Surrogate-model predictions for materials that may not exist (not first-principles results)

Calculations on Mg₃Si₃Hf (#63) with ML-HSE06 hybrid DFT yield a predicted band gap of 0.0 eV.

With ML-DD-RSH-CAM with spin-orbit coupling, we obtain for GaKTe (#166) a predicted band gap of 1.1 eV.

Calculations on C₉H₂₀Cl₄N₄O₂Si (#4) with ML-HSE06 hybrid DFT yield a predicted band gap of 5.8 eV.

Calculations on KInTe₄ (#43) with ML-HSE06 hybrid DFT yield a predicted band gap of 1.2 eV.

Calculations on NaTa(PO4)2 (C2/m) with ML-DD-r2SCANH with spin-orbit coupling yield a predicted band gap of 6.8 eV.

With ML-HSE06 hybrid DFT, we obtain for Ra₈Nb₇O₂₄ (#156) a predicted band gap of 0.0 eV.

With ML-HSE06 hybrid DFT, we obtain for FrRbAu₄P₂ (#119) a predicted band gap of 1.5 eV.

Calculations on Mn2TlNiBi2O9 (R3) with ML-HSE06 hybrid DFT yield a predicted band gap of 1.0 eV.

With ML-HSE06 hybrid DFT, we obtain for Ba₂La₂CdTi₃O₁₂ (#2) a predicted band gap of 3.7 eV.

Calculations on MnCr₃Te₈ (#12) with ML-HSE06 hybrid DFT yield a predicted band gap of 0.0 eV.

With ML-HSE06+D3, we obtain for NaN₄S₆I (#162) a predicted band gap of 2.5 eV.

With ML-HSE06 hybrid DFT, we obtain for InAlO₂ (#15) a predicted band gap of 0.2 eV.

With ML-HSE06 hybrid DFT, we obtain for Ba4CaSn4S2O11 (P4/mmm) a predicted band gap of 1.3 eV.

Calculations on NaCd₂InSe₄ (#8) with ML-HSE06 hybrid DFT yield a predicted band gap of 1.3 eV.

Calculations on Ca₅Y₄Os₃O₁₈ (#7) with ML-HSE06 hybrid DFT yield a predicted band gap of 1.7 eV.

Calculations on Si3As2S3 (Imm2) with ML-G0W0 with spin-orbit coupling yield a predicted band gap of 2.1 eV.

With ML-HSE06 hybrid DFT, we obtain for Ba₄PtSn₃ (#25) a predicted band gap of 0.0 eV.

With ML-HSE06 hybrid DFT, we obtain for Ba₄AlTi₂NbO₁₂ (#139) a predicted band gap of 3.2 eV.

With ML-HSE06 hybrid DFT, we obtain for MgMoSi₂N₄Cl₂ (#7) a predicted band gap of 1.9 eV.

With ML-HSE06 hybrid DFT, we obtain for CaPdTe (#77) a predicted band gap of 0.7 eV.

Calculations on Na₂GeI₂Br₂ (#166) with ML-HSE06+D3 yield a predicted band gap of 2.9 eV.

With ML-G0W0 with spin-orbit coupling, we obtain for C8H6AgN3 (Cm) a predicted band gap of 4.5 eV.

With ML-HSE06 hybrid DFT, we obtain for Ti3Te2O (C2/m) a predicted band gap of 0.0 eV.

Calculations on Ca₃In₂P₄ (#12) with ML-HSE06 hybrid DFT yield a predicted band gap of 1.1 eV.